Estimates, from a fitted model

Columns: ML-estimated θ_D [K]; ML-estimated thermal conductivity [W/(cm K)]
CeSc₆In₆, 250, 0.075
BaZnHAs, 290, 0.0249
LuRhGe₃, 270, 0.140
TiTe₀.₀₈Se₁.₉₂, 230, 0.0283
Ta₃FeSb₃ClO₁₆, 410, 0.0369
VBAl [No. 63], 790, 0.317
CsEr₂S₅Ag₃, 220, 0.0064
YbCu₄Pd, 290, 0.61